Approximate values from a learned model for known or invented materials.

When orthorhombic B12H8ISeO2 (Fdd2) is calculated with ML-DFT-HSE06, the predicted minimum direct band gap with spin-orbit coupling is 3.52 eV.
We ran ML-r2SCAN shifted to the HSE06 gap on tetragonal RaLaZnRuO6 (I-4) and found that its direct absorption onset at α = 10 μm⁻¹ is 2.87 eV.
When monoclinic CuBe(OH)3Cl (Cm) (temperature: 300 K) is calculated with ML-r2SCAN+rVV10, the Γ_4ph as a percentage of Γ_total for heat-carrying phonons is 13.9.
We ran ML-DFT-r2SCAN on tetragonal Ca5RuAg4 (P4/mmm) and found that its longitudinal sound velocity vL is 3.76 km/s.
We ran ML-DFT-r2SCAN on La3RuB7 (Cmcm) and found that its imaginary part of the dielectric function at 633 nm is 16.2.
When tetragonal Cu2Be3Te4 (P-4m2) is calculated with ML-r2SCAN+rVV10 and r2SCAN, the polaronic binding energy of a conduction electron is 9 meV.
We ran ML-r2SCAN+rVV10 shifted to the HSE06 gap on rhombohedral LaInSe2 (R-3m) and found that its Δn(λ → ∞) is 0.061.
When monoclinic Ca8Mg4Sc15Nb3 (P2/c) is calculated with ML-DFT-r2SCAN, the absorption cross section per unit volume of a small sphere in water from 700 to 1350 nm is 5.90 μm²/μm³.